Machine-learning estimates, not calculations

Calculations on cubic LiH (100) on top of orthorhombic SrBi₂Ta₂O₉ (100) with ML-predicted r2SCAN+rVV10 yield a W_sep of 0.8 J/m².